Estimated by a model fitted to DFT

surrogate r2SCAN+rVV10 predicts that AgMg(110) in contact with graphite-structured C(0001) (remark: this method failed its lab check) has a work of separation of 0.36 J/m^2.

surrogate r2SCAN+rVV10 predicts that the hexagonal AlN(10-10)/monoclinic BiVO4(11-1) interface has a work of separation of 1.39 J/m^2.

surrogate r2SCAN+rVV10 gives the cubic TiRu(111)/hexagonal Al5C3N(0001) interface (remark: this method failed a lab check: work of separation) a work of separation of 2.39 J/m^2.

surrogate r2SCAN+rVV10 gives the hexagonal Cd(10-10)/orthorhombic Sn2S3(001) interface (remark: this method failed a lab check: work of separation) a work of separation of 0.45 J/m^2.